Approximate values: calculated results with some random noise added.

Entry for the Sc-Ba pair (ScHf–BaHf) in m-hafnium dioxide (remark: the host may rearrange around Ba_Hf–Sc_Hf(0); the host may rearrange around Ba_Hf(0)): approximate HSE06 pair binding energy for neutral pair from neutral constituents (positive if bound) = about 1.77 eV.
Note on Zn on Ga's site next to a vacancy of Ga in wurtzite GaN (P63mc) (remark: Zn_Ga–v_Ga(0) can rearrange into a lower defect; the host may rearrange around Zn_Ga–v_Ga(0); Zn_Ga–v_Ga can rearrange into a lower defect): pair binding energy for neutral pair from neutral constituents (positive if bound) with approximate HSE06 is about 1.24 eV.
Going by approximate HSE06, the pair binding energy for neutral pair from neutral constituents (positive if bound) for O on N's site next to Si on B's site in BN (F-43m) should be 2.43 eV.
Entry for the In-C pair (InHf–CO) in monoclinic hafnium dioxide (P21/c): approximate HSE06 pair binding energy for neutral pair from neutral constituents (positive if bound) = about 3.0 eV.
